Output of a DFT surrogate for real and hypothetical materials (not simulated directly)

With ML-r2SCAN+U shifted to the HSE06 gap, we obtain for RbNpB<sub>2</sub>O<sub>6</sub> (R-3) a refractive index at 589 nm (E ⊥ c) of 1.8.
With ML-r2SCAN+rVV10 shifted to the HSE06 gap, we obtain for In<sub>7</sub>Cs<sub>3</sub> (P4<sub>1</sub>) a refractive index at 589 nm (E ⊥ c) of 3.7.
With ML-r2SCAN+rVV10 shifted to the HSE06 gap, we obtain for Na2OsBr6 (I4/mmm) a refractive index at 589 nm (E ⊥ c) of 2.3.
With ML-r2SCAN shifted to the HSE06 gap, we obtain for W<sub>4</sub>PrLi<sub>5</sub>O<sub>16</sub> (I4<sub>1</sub>/a) a refractive index at 589 nm (E ⊥ c) of 1.9.
With ML-r2SCAN shifted to the HSE06 gap, we obtain for Mo<sub>2</sub>ScTlO<sub>8</sub> (P-3m1) a refractive index at 589 nm (E ⊥ c) of 2.0.
With ML-r2SCAN shifted to the HSE06 gap + SOC, we obtain for BiSrS<sub>2</sub>F (P4/nmm) a refractive index at 589 nm (E ⊥ c) of 3.4.
Calculations on CoBe<sub>3</sub>Se<sub>4</sub> (I-42m) with ML-r2SCAN shifted to the HSE06 gap yield a refractive index at 589 nm (E ⊥ c) of 2.5.
Calculations on AuRbCl<sub>2</sub> (R-3m) with ML-r2SCAN shifted to the HSE06 gap + SOC yield a refractive index at 589 nm (E ⊥ c) of 1.5.
Calculations on manganese dioxide (MnO<sub>2</sub>) (P4<sub>2</sub>/mnm) with ML-r2SCAN+U shifted to the HSE06 gap yield a refractive index at 589 nm (E ⊥ c) of 3.2.
Calculations on Mn<sub>2</sub>Li<sub>14</sub>Se<sub>9</sub> (P-3) with ML-r2SCAN shifted to the HSE06 gap yield a refractive index at 589 nm (E ⊥ c) of 2.2.
Calculations on Zn2CrWO6 (I4/mmm) with ML-r2SCAN+U shifted to the HSE06 gap yield a refractive index at 589 nm (E ⊥ c) of 2.5.
Calculations on Be<sub>2</sub>MgK<sub>2</sub>Br<sub>8</sub> (P3m1) with ML-r2SCAN shifted to the HSE06 gap yield a refractive index at 589 nm (E ⊥ c) of 1.8.
With ML-r2SCAN shifted to the HSE06 gap, we obtain for ZnYAgP<sub>2</sub> (P3m1) a refractive index at 589 nm (E ⊥ c) of 4.7.
With ML-r2SCAN shifted to the HSE06 gap, we obtain for Rb2LiPu3O12 (R-3m) a refractive index at 589 nm (E ⊥ c) of 2.4.
With ML-r2SCAN shifted to the HSE06 gap, we obtain for La<sub>4</sub>Ra<sub>3</sub>O<sub>9</sub> (R3) a refractive index at 589 nm (E ⊥ c) of 2.0.
With ML-r2SCAN shifted to the HSE06 gap, we obtain for Zn<sub>2</sub>CsRb<sub>3</sub>F<sub>8</sub> (P-3m1) a refractive index at 589 nm (E ⊥ c) of 1.4.
Calculations on SnCa<sub>2</sub>F<sub>6</sub> (P-31m) with ML-r2SCAN+rVV10 shifted to the HSE06 gap yield a refractive index at 589 nm (E ⊥ c) of 1.6.
Calculations on BiVO3 (R3) with ML-r2SCAN+U shifted to the HSE06 gap yield a refractive index at 589 nm (E ⊥ c) of 2.7.
Calculations on WMnCa<sub>2</sub>O<sub>6</sub> (I4mm) with ML-r2SCAN+U shifted to the HSE06 gap yield a refractive index at 589 nm (E ⊥ c) of 2.2.
With ML-r2SCAN+rVV10 shifted to the HSE06 gap, we obtain for BaMgSe2 (R3m) a refractive index at 589 nm (E ⊥ c) of 2.4.
With ML-r2SCAN shifted to the HSE06 gap, we obtain for AmOF (R-3m) a refractive index at 589 nm (E ⊥ c) of 2.0.
With ML-r2SCAN shifted to the HSE06 gap, we obtain for Ac<sub>3</sub>Si<sub>6</sub>N<sub>11</sub> (P4bm) a refractive index at 589 nm (E ⊥ c) of 2.2.
With ML-r2SCAN shifted to the HSE06 gap, we obtain for CuPa<sub>2</sub>BaK<sub>2</sub>O<sub>8</sub> (I4mm) a refractive index at 589 nm (E ⊥ c) of 1.9.
Calculations on TaNaFr<sub>2</sub>Te<sub>4</sub> (I-42m) with ML-r2SCAN+rVV10 shifted to the HSE06 gap yield a refractive index at 589 nm (E ⊥ c) of 2.8.